A fitted model's guesses

| crystal | symmetry | case | method | VBM depth below vacuum [eV] |
|---|---|---|---|---|
| F2N6Si3 | R-3m, no. 166 | (10-11) surface | ML-DFT-r2SCAN | 6.71 |